Machine-learning estimates for known or invented materials:

[ML-r²SCAN] O3 Rb3 Ru1 (#63): electron band mass = 20 m_e
[ML-r²SCAN] amorphous Ta94N6 at 2.344 g/cm³ (remark: a learned potential made the glass): static relative permittivity = 17
[ML-r2SCAN+rVV10 with HSE06 band edges] Sc(0001) contact to 1L PdSe2 (remark: this method failed a lab check): barrier height Φ_Bn = 1.1 eV
[ML-HSE06] K2GeF6 (P-3m1), S on F's site (remark: further charges may be stable): ε(+/0) − E_v = 3.6 eV
[ML-r²SCAN] Hg6 La1 (201) (#123): electron work function = 3.7 eV
[ML-r²SCAN] Be1 Cs1 S3 V1 (#12) (remark: without LO-TO splitting): ω_max(Γ) = 599 1/cm
[ML-r²SCAN] Ag6 Cr1 W1 (#139): estimated band gap E_g = 0.0 eV
[ML-r2SCAN with HSE06's shift] amorphous Si87Mo13 oxynitride with 64% N (remark: a learned potential made the glass; this method failed a lab check): estimated E_g (Tauc) = 3.5 eV
[ML-r²SCAN] NbN/Ga2AsSb(001): interfacial energy = 0.5 J m⁻²
[ML-r²SCAN] TiO6 (Pm-3m), (211) surface: surface formation energy = 0.1 J m⁻²
[ML-r2SCAN with HSE06 band edges] Y2C on GaN(0001) (remark: this method failed a lab check): barrier height Φ_Bn = 0.9 eV
[ML-r²SCAN] Hf2 K1 Nb2 O12 Sr3 (#115): modulus of elasticity in shear = 101 GPa
[ML-r2SCAN with HSE06 band edges] Cs2 Cu2 S4 Sn1 (#70), point defect B_Sn, in the growth that favours it most (remark: further charges may be stable): formation energy (E_F = E_g/2) = 0.8 eV
[ML-HSE06] Fr1 Gd3 I3 N1 O2 (#12): estimated band gap E_g = 3.1 eV
[ML-r2SCAN+rVV10] C16H15N3OS (#2): electron band mass = 6 m_e
[ML-r2SCAN with HSE06 band edges] AuSb2 on Ga2AsP(001) (remark: this method failed a lab check): barrier height Φ_Bn = 1.2 eV
[ML-r2SCAN+rVV10] C11H12O6 (#2) (remark: without LO-TO splitting): ω_max(Γ) = 3321 1/cm
[ML-r2SCAN+rVV10] CsK5Mg6F18 (Cmcm): estimated band gap E_g = 7.6 eV
[ML-r²SCAN] a-Sr-Ge-O (cation ratio Sr:Ge = 60:40) (remark: a learned potential made the glass): static relative permittivity = 11
[ML-r²SCAN] B2 Ca1 H4 O6 (#15): electron band mass = 0.6 m_e
[ML-r²SCAN] Ga in the Pd matrix (T = 900 K): ΔG_seg (bulk → GB) = -0.2 eV
[ML-r2SCAN with HSE06 band edges] Ni1 O5 Sr4 (#164), point defect Ho_Sr (remark: further charges may be stable; 4f levels left out): ε(+/0) − E_v = 3.4 eV
[ML-r²SCAN] I1 O28 Pa1 Ta3 Y11 (#3): estimated band gap E_g = 1.8 eV
[ML-r²SCAN] Cr1 Mg7 Mo16 O32 (#23): hole effective mass = 10 m_e